Estimates for ideal, clean interfaces

According to ML-estimated r2SCAN+rVV10, I4/mcm Nb5Ge3 (110) on a P6/mmm YSi2 (11-20) substrate has a W_sep of 2.9 J/m^2.